compound, symmetry, system, theory, remark, result
"junction between Ge and Zn0.6875Mg0.3125S0.125Se0.875, coherently strained to (110)-oriented GaAs", -, -, ML-HSE06+SOC, this method failed a lab check, conduction-band offset (Zn0.6875Mg0.3125S0.125Se0.875 minus Ge) 0.12 eV
a-SiO2/a-HfO2 heterostructure with a ternary oxide interlayer of 50 cation% Nd and 50 cation% P, -, -, ML-r2SCAN, a learned potential made the glass; this method failed a lab check; the HfO2 is largely crystalline, threshold voltage shift -0.439 V
Li2Sr5Zn10Si4S18, #156, -, ML-r2SCAN+rVV10, -, predicted E_g 1.19 eV
GaBiMo2C2, P63/mmc, -, ML-r2SCAN+rVV10, -, B_0 138 GPa
NaB5N5(PF6), #156, -, ML-r2SCAN+rVV10, without LO-TO splitting, top zone-centre optical mode 1461 cm-1
copper zinc silicon sulfide, #121, "gallium-for-silicon substitution (Ga_Si), growth conditions most conducive to defect formation", ML-r2SCAN with HSE06 band edges, further charges may be stable, E_form (E_F at midgap) -0.08 eV
vanadium molybdenum oxide (V3Mo2O12), #60, (010) surface, ML-r2SCAN, -, work function φ 6.00 eV
Mo63Au23Al14 metallic glass, -, -, ML-r2SCAN, a learned potential made the glass, mass density 11.21 g cm⁻³
a-Al2O3-ZrO2-SiO2 (molar ratio 46:32.1:21.9), -, -, ML-r2SCAN+rVV10, a learned potential made the glass, mass density 3.63 g cm⁻³
MnHC5O4, #12, -, ML-r2SCAN+U and HSE06, -, low-frequency dielectric constant 5.64
ScZr–amorphous ZrO2 interface, -, -, ML-r2SCAN, a learned potential made the glass; this method failed a lab check, "Φ_m,eff 3.63 eV"
strontium zinc oxide (Sr5Zn2O7), #166, -, ML-DD-r2SCANH with spin-orbit coupling, -, predicted E_g 5.29 eV
Li4Ti4V2Si3N14, P6222, at 300 K, ML-r2SCAN, -, lattice thermal conductivity κ_pure of isotopically pure material 9.3 W/m·K
scandium indium sulfide (ScInS3), #11, chlorine-for-sulfur substitution (Cl_S), ML-r2SCAN with HSE06 band edges, further charges may be stable, (0/-1) level relative to the valence band maximum 2.32 eV
barium zinc vanadium oxide (BaZn2V2O8), #148, -, ML-HSE06, -, optical permittivity ε_opt 3.79
NbC(100)/ML WSi2N4 junction, -, -, ML-r2SCAN+rVV10 with HSE06 band edges, this method failed a lab check, Schottky barrier to the conduction band 0.48 eV